Surrogate-model predictions

Task: estimate the surrogate r2SCAN+rVV10 result for NbSb2(10-1) deposited on RbCl(100) (remark: this method failed a lab check: work of separation).
Answer: W_sep 0.22 J/m2

Q: What does surrogate r2SCAN+rVV10 give for TaMoN(001) deposited on KAlF4(001) (remark: this method failed a lab check: work of separation)?
A: The W_sep is 0.21 J/m2.

Task: estimate the surrogate r2SCAN+rVV10 result for TiH2(101) deposited on MoB2(10-11).
Answer: W_sep 3.42 J/m2

Q: What does surrogate r2SCAN+rVV10 give for VB(101) (CrB type) with a Cu(001) overlayer (remark: this method has passed no lab check, and failed one on pairs that react)?
A: The W_sep is 3.45 J/m2.

Q: What does surrogate r2SCAN+rVV10 give for YPt2(100) deposited on AlInAs2(001) [zincblende (100)] (remark: this method failed a lab check: work of separation)?
A: The W_sep is 2.17 J/m2.

Q: What does surrogate r2SCAN+rVV10 give for PtSn(10-10) deposited on Rh(111)?
A: The W_sep is 2.77 J/m2.

Q: What does surrogate r2SCAN+rVV10 give for Mo(110) deposited on TlSbTe2(0001) (remark: this method failed a lab check: work of separation)?
A: The W_sep is 0.87 J/m2.

Task: estimate the surrogate r2SCAN+rVV10 result for Mg2Si(111) deposited on WO3(001).
Answer: W_sep 1.4 J/m2

Q: What does surrogate r2SCAN+rVV10 give for CoGe2(201) deposited on Sn(100)?
A: The W_sep is 1.38 J/m2.

Task: estimate the surrogate r2SCAN+rVV10 result for TiRe(100) deposited on IrO2(100).
Answer: W_sep 5.51 J/m2

Q: What does surrogate r2SCAN+rVV10 give for Ru(10-11) deposited on hexagonal C(0001)?
A: The W_sep is 0.86 J/m2.

Q: What does surrogate r2SCAN+rVV10 give for Hf5Te4(110) deposited on PbCl2(001) (remark: this method failed a lab check: work of separation)?
A: The W_sep is 0.59 J/m2.

Q: What does surrogate r2SCAN+rVV10 give for Li(100) deposited on RhSi(100)?
A: The W_sep is 2.15 J/m2.

Task: estimate the surrogate r2SCAN+rVV10 result for CaMg2As2(0001) deposited on NdCuS2(001).
Answer: W_sep 0.63 J/m2

Q: What does surrogate r2SCAN+rVV10 give for SrH2(100) deposited on Ca2Si(001)?
A: The W_sep is 0.82 J/m2.

Q: What does surrogate r2SCAN+rVV10 give for P42/mnm CoGa3(001) on I4/mmm TaNi2(001)?
A: The W_sep is 3.83 J/m2.